Machine-learning estimates for real and hypothetical materials (not simulated directly)

ML-DFT-HSE06 gives the (110) surface of Al2SnTe [I-42d] (from the bulk band edges) a valence band maximum below the vacuum level of 5.00 eV.